# Learned estimates of DFT results for materials that may not exist (not calculations)

compound	symmetry	case	theory	E_vac − E_VBM [eV]
NaBrF6	R-3	(11-20) surface	ML-r2SCAN+rVV10	8.66